Throughout this document, values are a machine-learned model's estimates of what the named functional would produce, not calculations or measurements. Some random noise has been added.

In the case of MoO₃(100) coated with Ru(0001), with Cl at a coverage of 0.89 ML at the boundary (remark: this method failed a lab check: a work of adhesion's change between two substrates), the relaxed interfacial work of separation from ML-r²SCAN+rVV10 is about 0.32 J m⁻².
Here the interfacial work of separation for Cu(111) on B-terminated ZrB₂(0001) with O at 3.3 atoms per nm² between them (remark: this method has passed no lab check, and failed one on pairs that react) is given by ML-r²SCAN+rVV10 as 3.05 J m⁻².
Modelling an interface holding 1.3e15 atoms/cm² of H between TiN(001) and Ta-terminated Ta₂AlC(0001) (remark: this method has passed no lab check, and failed one on pairs that react) with ML-r²SCAN+rVV10, one finds that the work of separation is about 0.8 J m⁻².
Note that the ML-r²SCAN+rVV10 relaxed separation work for the TiAl(101)/ZrO2-terminated BaZrO₃(001) stack with 12.5 atoms of S per square nanometre between the layers (remark: this method failed a lab check: a work of adhesion's change between two substrates) is about 0.29 J m⁻².
Within ML-r2SCAN, the relaxed work of separation (cost per unit area of detaching the film, with the impurity on the more favourable face) for MgO(110) covered first with O at 10.7 atoms per nm² and then with K(110) (remark: not checked against measurements) comes to about 0.0 J m⁻².
Checked the ML-r²SCAN+rVV10 relaxed separation work for Ni(111) on Ta-terminated tungsten carbide-type TaN(0001) with Zr at a coverage of 0.15 ML between them (remark: this method has passed no lab check, and failed one on pairs that react) and got 5.0 J m⁻².
[ML-r2SCAN] The work of separation (relaxed, with the impurity staying on whichever surface gives the lower energy) for MgAl₂O₄(001) coated with Sc(0001), with F at an areal density of 7.7 nm^-2 at the boundary (remark: not checked against measurements) is 0.3 J m⁻².
ML-r²SCAN+rVV10 | an overlayer of Cu(001) on W₅Si₃(101) with 7.7e14 atoms/cm² of O at the buried interface (remark: this method has passed no lab check, and failed one on pairs that react) | relaxed film-substrate work of separation | about 1.39 J m⁻²
The predicted relaxed work of separation (impurity left on the energetically preferred surface) for the W(110)/YAlO₃(010) interface with Cr at 1/3 monolayer coverage (remark: not checked against measurements), using ML-r2SCAN, is about 3.0 J m⁻².
When the Ag(001)/MgF₂(110) stack with an amount of C equivalent to 0.58 ML between the layers (remark: not checked against measurements) is treated with ML-r2SCAN, the relaxed work of separation (impurity left on the energetically preferred surface) is about 0.2 J m⁻².
Within the ML-r2SCAN approximation, the film-substrate work of separation (including relaxation, with the impurity remaining on the surface where it is more stable) for the Ag(001)/Si-terminated V₃Si(111) interface after the addition of an amount of Ti equivalent to 1/4 ML (remark: not checked against measurements) takes the value about 2.3 J m⁻².
If ML-r2SCAN is used for TaSi₂(101̄1) coated with Sn(100), with Cr at a dose of 8.1e14 cm^-2 at the boundary (remark: not checked against measurements), the resulting relaxed separation work is 2.1 J m⁻².
For the work of separation (relaxed, with the impurity staying on whichever surface gives the lower energy) for the Pb(001)/TaSi₂(112̄1) stack with 12.2 atoms/nm² of Zr between the layers (remark: this method has passed no lab check, and failed one on pairs that react), the ML-r²SCAN+rVV10 value is 2.4 J m⁻².
Going by ML-r²SCAN+rVV10, the work of separation after relaxation for CuZn(110) on rock salt-type TaN(001) with Cl impurities at 1.0e15 cm⁻² trapped beneath the film (remark: this method has passed no lab check, and failed one on pairs that react) should be 0.65 J m⁻².
Note that the ML-r²SCAN+rVV10 separation energy per unit area (after relaxation, impurity kept on the side that minimizes the energy) for the interface between Ni(001) and LiGaO₂(010) containing C impurities at 1.3e15 cm⁻² (remark: this method failed a lab check: a work of adhesion's change between two substrates) is 1.5 J m⁻².
Estimated relaxed separation work for the Fe(110)-on-HfC(001) interface carrying H at a coverage of 1/4 ML (remark: this method has passed no lab check, and failed one on pairs that react) (ML-r²SCAN+rVV10): 2.6 J m⁻².
